Approximate values from a learned model for known or invented materials (not calculations)

* Ta2Co/CdTe(001): ML-r2SCAN meta-GGA energy per unit interface area 0.96 J/m²
* PtPb4/CdSe(000-1): ML-r2SCAN meta-GGA energy per unit interface area 0.29 J/m²